# Values estimated by a neural network for possibly hypothetical materials (not calculations)

At the ML-r2SCAN+rVV10 level, triclinic C₆FeFr₄N₃O₄S [P-1] shows a shear modulus of 5.7 GPa.
According to ML-DFT-r2SCAN, Mn2Zn2Ni5AgGe2 [I4mm] has a shear modulus of 44.8 GPa.
At the ML-DFT-r2SCAN level, triclinic MgO₂₀P₄Sc₆ [P-1] shows a shear modulus of 66 GPa.
According to ML-DFT-r2SCAN, TiLaAu2 [Fm-3m] has a shear modulus of 16.7 GPa.
According to ML-DFT-r2SCAN, orthorhombic C₂Nb₄Sn [Cmcm] has a shear modulus of 85 GPa.
According to ML-DFT-PBEsol, tetragonal F₆Mg₂Zn [P4₂/mnm] has a shear modulus of 43.8 GPa.
According to ML-DFT-r2SCAN, CsHo2Te3 [R3m] has a shear modulus of 21.0 GPa.
According to ML-r2SCAN+rVV10, Cu6MnVSe8 [F-43m] has a shear modulus of 19.9 GPa.
According to ML-DFT-r2SCAN, triclinic CdLa₃RhS₇ [P1] has a shear modulus of 27.7 GPa.
At the ML-r2SCAN+rVV10 level, orthorhombic HfS₃Sn [Cmc2₁] shows a shear modulus of 20.8 GPa.
At the ML-r2SCAN+rVV10 level, monoclinic F₂O₂Sr₃ [C2/c] shows a shear modulus of 33.8 GPa.
At the ML-DFT-r2SCAN level, tetragonal AuIr₂Mg₁₂Ru [P4/mmm] shows a shear modulus of 39.6 GPa.
At the ML-DFT-r2SCAN level, orthorhombic O₃PtSc₄ [Imm2] shows a shear modulus of 60 GPa.
At the ML-DFT-r2SCAN level, monoclinic Bi₂CrFeSb₂ [P2/m] shows a shear modulus of 27.6 GPa.
According to ML-DFT-r2SCAN, rhombohedral CaF₃ [R-3] has a shear modulus of 19.0 GPa.
According to ML-DFT-r2SCAN, Y2Sc2Ga6SiGe3 [P4mm] has a shear modulus of 40.1 GPa.